These calculated values have been blurred a little, so none is exact

According to approximate DFT-HSE06, a F interstitial defect in indium gallium zinc oxide (space group #10) (an ordered alloy) (remark: F_i(+1) can rearrange into a lower defect; F_i can rearrange into a lower defect) has an E(0/1+) - E_VBM of 0.31 eV.
According to approximate DFT-HSE06, a defect pair of a substitutional Y impurity at the Al site and a substitutional C impurity at the Al site in alpha-aluminum(III) oxide has a complex binding energy ((C_{Al}-Y_{Al})^{0} formed from C_{Al}^{0} + Y_{Al}^{0}, positive = bound) of 0.55 eV.
According to approximate DFT-HSE06, migration of the Co interstitial in 3C-carborundum (q=+1, unpaired electrons: 2) has an Em (3D) of 2.07 eV.
According to approximate DFT-HSE06, a defect pair of substitutional Sn and substitutional Ga in diamond cubic elemental silicon (space group #227) (remark: Ga_Si–Sn_Si(+1) may not be converged) has a complex binding energy ((Ga_{Si}-Sn_{Si})^{1+} formed from Ga_{Si}^{1-} + Sn_{Si}^{0} + 2 h⁺, positive = bound) of 0.17 eV.
According to approximate DFT-HSE06, C on N's site next to interstitial O in beta-Si3N4 (space group P63/m) has a complex binding energy ((C_{N}-O_{i})^{1+} formed from C_{N}^{1+} + O_{i}^{0}, positive = bound) of 2.02 eV.
At the approximate DFT-HSE06 level, a defect pair of a substitutional Re impurity at the Mo site and a substitutional P impurity at the S site in 2H-moly disulfide (space group #194) (remark: the donor level of Re_Mo is probably too deep) shows a complex binding energy (p-type limit, EF = Ev, positive = bound) of 0.6 eV.
According to approximate DFT-r2SCAN, migration of the Na interstitial in bulk 2H-tungsten(IV) sulfide (q=+1) (remark: r2SCAN's barrier changed by -0.16 eV from the smaller supercell to the larger, so it may not be converged in the cell's size) has a migration barrier in the (0 0 1) plane of 1.01 eV.
At the approximate DFT-r2SCAN level, migration of the N interstitial in orthorhombic yttrium(III) fluoride (q=-3) (remark: r2SCAN's barrier changed by +0.31 eV from the smaller supercell to the larger, so it may not be converged in the cell's size) shows a migration energy barrier along the [0 0 1] direction of 1.62 eV.